Neural-network predictions for materials that may not exist (not first-principles results).

[ML-r²SCAN+rVV10] ScNbTeO5(TeO3) (C2): bulk modulus = 57 GPa